Estimated by a model fitted to DFT

| Formula | Symmetry | System | Method | Remark | Result |
|---|---|---|---|---|---|
| SiC (silicon carbide) | #186 | migration of the N interstitial, 4H, doubly negative | ML-r²SCAN | - | migration barrier 2.17 eV |
| monoclinic hafnium oxide | #14 | Se-N pair (Se_O–N_i) | ML-predicted HSE06 | - | pairing energy (neutral pair from neutral constituents, positive if bound) 0.36 eV |
| zinc-blende GaP | F-43m | As on P's site next to In on Ga's site | ML-estimated HSE06 | - | pairing energy ((As_P–In_Ga)⁰ from As_P⁰ + In_Ga⁰, positive if bound) -0.03 eV |
| Cu2O | Pn-3m | Zn on Cu's site next to interstitial Ni | estimated HSE06 | - | pairing energy (n-type limit, EF = Ec, positive if bound) 0.36 eV |
| Cu (copper) | #225 | diffusion of Cu-site B via Cu vacancies, fcc | estimated r²SCAN | - | migration barrier 0.97 eV |
| alpha-alumina | - | Be-Mg pair (Be_Al–Mg_Al) | surrogate HSE06 | shallow levels aren't counted | transition level ε(1+/0) measured from the VBM 0.69 eV |
| beta-silicon nitride | - | B-Be pair (B_Si–Be_i) | estimated HSE06 | - | pairing energy (neutral pair from neutral constituents, positive if bound) 3.66 eV |
| diamond cubic silicon | #227 | S-Li pair (S_Si–Li_i) | estimated HSE06 | - | pairing energy (neutral pair from neutral constituents, positive if bound) 0.78 eV |
| zinc-blende boron nitride | - | Ge-F pair (Ge_B–F_i) | surrogate HSE06 | - | pairing energy ((Ge_B–F_i)¹⁺ from Ge_B¹⁺ + F_i⁰, positive if bound) 0.35 eV |
| bixbyite yttrium oxide | - | Sb-H pair (Sb_Y–H_i) | ML-HSE06 | shallow levels aren't counted | transition level ε(3+/1+) measured from the VBM 2.65 eV |
| C | Fd-3m | Al on C's site next to interstitial Cu | ML-estimated HSE06 | - | pairing energy (EF = Ev + Eg/2, positive if bound) 1.73 eV |
| HfZrO4 | Pc | Al on Zr's site next to interstitial N, an ordered alloy | estimated HSE06 | - | pairing energy ((Al_Zr–N_i)⁴⁺ from Al_Zr¹⁻ + N_i⁵⁺, positive if bound) 2.95 eV |
| wurtzite AlN | P63mc | Ba on Al's site next to Li on Al's site | surrogate HSE06 | - | pairing energy (EF = Ev + Eg/2, positive if bound) -0.4 eV |
| CuAu-I ordered In0.5Ga0.5As | - | Al-Si pair (Al_Ga–Si_In), an ordered alloy | surrogate HSE06 | - | pairing energy ((Al_Ga–Si_In)¹⁺ from Al_Ga⁰ + Si_In¹⁺, positive if bound) -0.02 eV |
| In2O3 | Ia-3 | P migration by the interstitial mechanism, bixbyite, charge +1 | estimated HSE06 | - | migration barrier 1.61 eV |
| zinc-blende InP | F-43m | K on In's site next to interstitial Be | surrogate HSE06 | shallow levels aren't counted | transition level ε(1+/0) measured from the VBM 0 eV |
| sinoite (disilicon dinitride oxide) | - | S-Ti pair (S_N–Ti_Si) | ML-predicted HSE06 | shallow levels aren't counted | transition level ε(1−/2−) measured from the VBM 6.22 eV |
| ZrO2 (zirconia) | #14 | migration of the As interstitial, monoclinic, singly positive | estimated HSE06 | - | migration barrier 2.74 eV |
| wurtzite gallium nitride | #186 | Na-W pair (Na_Ga–W_Ga) | surrogate HSE06 | shallow levels aren't counted | transition level ε(0/1−) measured down from the CBM 0.44 eV |
| Rh (rhodium) | #225 | diffusion of Rh-site Ge via Rh vacancies, fcc | ML-estimated r²SCAN | - | migration barrier 1.54 eV |